# ML estimates for materials that may not exist (not first-principles results)

Compound & Symmetry & Case & Functional & Remark & Formation energy in the +1 charge state with the Fermi level at the valence band maximum [eV] \\
\hline
Sn(SeO$_{3}$)$_{2}$ & P2$_{1}$/c & As substituting for Sn (As$_\text{Sn}$), at the chemical potential limit most favorable to the defect & ML-r2SCAN with HSE06 band edges & further charges may be stable & -2.38 \\
ZnBe$_{4}$Te$_{5}$ & I$\bar{4}$m2 & Te self-interstitial (Te$_\text{i}$), at the chemical potential limit most favorable to the defect & ML-r2SCAN+rVV10 with HSE06 band edges & further charges may be stable & 3.26 \\
Te & R$\bar{3}$ & Se substitutional (Se$_\text{Te}$), at the chemical potential limit most favorable to the defect & ML-r2SCAN+rVV10 with HSE06 band edges & further charges may be stable & 0.41 \\
Y4GeO8 & Pnma & F on O's site, in the growth that favours it most & ML-r2SCAN with HSE06 band edges & further charges may be stable & -2.37 \\
La$_{2}$Ni$_{2}$O$_{5}$ & P4$_{2}$/m & N substituting for O (N$_\text{O}$), at the chemical potential limit most favorable to the defect & ML-r2SCAN with HSE06 band edges & further charges may be stable & 1.74 \\
FeSbO4 & I41md & As on Fe's site, in the growth that favours it most & ML-r2SCAN with HSE06 band edges & further charges may be stable & -0.75 \\
Ge$_{4}$Se$_{3}$S & P$\bar{1}$ & F substituting for S (F$_\text{S}$), at the chemical potential limit most favorable to the defect & ML-r2SCAN+rVV10 with HSE06 band edges & further charges may be stable & 0.62 \\
Y$_{2}$W$_{3}$O$_{12}$ & Pbcn & Ca substituting for O (Ca$_\text{O}$), at the chemical potential limit most favorable to the defect & ML-r2SCAN with HSE06 band edges & further charges may be stable & 0.31 \\